Machine-learning estimates, not calculations

When the B_C-Se_Si complex in 4H-SiC is calculated with ML-HSE06, the pair binding energy (B_C(-1) + Se_Si(+1) → B_C–Se_Si(0)) is 1.52 eV.
We ran ML-HSE06 on the Mn_i defect in the first coordination shell of interstitial H in α-Al2O3 and found that its binding energy of the pair in charge state 0 is 1.98 eV.